Surrogate-model predictions

Within ML-predicted HSE06, a complex of indium substituting for gallium and a manganese atom at an interstitial site in monoclinic Ga2O3 (remark: shallow levels aren't counted) is found to have a +1/0 level below the conduction band minimum of 0.65 eV. Sr on Mg moving with a neighbouring V_Mg [-2] in MgO (space group Fm-3m) (rock-salt) was studied in surrogate r2SCAN, where its kinetic barrier to long-range diffusion equals 2.46 eV. Within surrogate HSE06, Bi on Si moving with a neighbouring V_Si in the +2 charge state in 3C-SiC is found to have a migration energy of 7.4 eV. A single Cl interstitial immediately neighbouring Be at a site normally held by C in diamond was studied in ML-predicted HSE06, where its stabilization energy of the pair in Be_C(-1) + Cl_i(+1) → Be_C–Cl_i(0) equals 4.21 eV. The As_Hf-W_Hf complex in monoclinic HfO2 (space group P21/c) was studied in surrogate HSE06, where its Fermi-level-dependent binding energy at mid-gap equals 0.12 eV. Within ML-r2SCAN, the interstitial Nb atom in the 0 charge state in θ-Al2O3 is found to have a diffusion barrier of 0.61 eV. Within ML-estimated HSE06, a complex of Re on the Zr site and Y substituting for Zr in monoclinic ZrO2 is found to have a complex binding energy for total charge -3 of -0.31 eV. Within ML-predicted HSE06, Pd on the Si sublattice and a single Pt atom replacing Si side by side in silicon (remark: shallow levels aren't counted) is found to have a depth of the +2/+1 level below the CBM of 1.08 eV. A nearest-neighbor pair of an extra, interstitial beryllium atom and iodine replacing a nitrogen atom in BN (space group F-43m) was studied in ML-predicted HSE06, where its binding energy for all-neutral constituents equals 1.04 eV. Within ML-HSE06, substitutional Mn on the Ga sublattice paired with a C interstitial in wurtzite GaN is found to have an energy released by the reaction Mn_Ga(-1) + C_i(0) → Mn_Ga–C_i(-1) of 0.96 eV. Within ML-estimated HSE06, an interstitial Fe atom and substitutional F on the O site on neighbouring sites in bixbyite Y2O3 is found to have an association energy for F_O(0) + Fe_i(0) → F_O–Fe_i(0) of 0.44 eV. Interstitial Be and the Cd_Zn substitutional defect on neighbouring sites in ZnTe (space group F-43m) was studied in surrogate HSE06, where its binding energy at E_F = the conduction band's bottom equals 0.18 eV. Within ML-estimated HSE06, a complex of Ga at an Al site and substitutional Sr on the Al sublattice in wurtzite AlN (remark: shallow levels aren't counted) is found to have a +2/+1 level, VBM-referenced of 0.1 eV. The Cl_S-Cu_Mo pair in bulk 2H-MoS2 was studied in surrogate HSE06 (remark: shallow levels aren't counted), where its energy of the 0/-1 transition above the valence band top equals 0.32 eV. Within surrogate HSE06, P in place of one As atom paired with Zn replacing a Ga atom in zinc-blende GaAs is found to have a binding energy associated with P_As(0) + Zn_Ga(-1) → P_As–Zn_Ga(-1) of 0.06 eV. Within ML-predicted r2SCAN, vanadium interstitial migration in zircon-type ZrSiO4 (charge state 0) is found to have a migration barrier of 0.77 eV.